{"compound": "a-SiYMgON (32.91 at.% Si, 4.59 at.% Y, 0.77 at.% Mg, 38.28 at.% O and 23.46 at.% N)", "method": "ML-r2SCAN meta-GGA", "remark": "a learned potential made the glass", "estimated Eg including tail states [eV]": 3.52}
{"compound": "amorphous As59Te41", "method": "ML-r2SCAN+D3", "remark": "a learned potential made the glass", "estimated band gap (tail states excluded) [eV]": 1.05}
{"compound": "a-As–Sb–Te–Se (26 at.% As, 23 at.% Sb, 34 at.% Te and 17 at.% Se)", "method": "ML-r2SCAN+D3", "remark": "a learned potential made the glass", "estimated band gap (tail states excluded) [eV]": 1.12}
{"compound": "a-Ge–As–Se (9 at.% Ge, 54 at.% As and 37 at.% Se)", "method": "ML-r2SCAN+D3", "remark": "a learned potential made the glass", "estimated band gap (tail states excluded) [eV]": 1.50}
{"compound": "amorphous Al52As48 oxynitride with 36% N", "method": "ML-HSE06 hybrid DFT", "remark": "a learned potential made the glass", "estimated Eg including tail states [eV]": 3.59}
{"compound": "a-Si–Sb–Te (8 at.% Si, 7 at.% Sb and 85 at.% Te)", "method": "ML-r2SCAN+D3", "remark": "a learned potential made the glass", "estimated band gap (tail states excluded) [eV]": 0.92}
{"compound": "amorphous Si14Ga17S69", "method": "ML-HSE06 hybrid DFT", "remark": "a learned potential made the glass", "estimated band gap (tail states excluded) [eV]": 2.95}
{"compound": "amorphous Sb82Y13Al5 oxynitride with 8% N", "method": "ML-r2SCAN meta-GGA", "remark": "a learned potential made the glass", "estimated Eg including tail states [eV]": 2.42}
{"compound": "a-Ge–Sb–Se (30 at.% Ge, 5 at.% Sb and 65 at.% Se)", "method": "ML-HSE06 hybrid DFT", "remark": "a learned potential made the glass", "estimated band gap (tail states excluded) [eV]": 2.19}
{"compound": "amorphous Al68Si18Ta14 oxide", "method": "ML-r2SCAN meta-GGA", "remark": "a learned potential made the glass", "estimated Eg including tail states [eV]": 3.99}
{"compound": "a-SiTaON (20.6 at.% Si, 13.2 at.% Ta, 50.3 at.% O and 15.9 at.% N)", "method": "ML-r2SCAN meta-GGA", "remark": "a learned potential made the glass", "estimated Eg including tail states [eV]": 2.57}
{"compound": "amorphous Ge11Si13S67Te9", "method": "ML-r2SCAN+D3", "remark": "a learned potential made the glass", "estimated band gap (tail states excluded) [eV]": 2.06}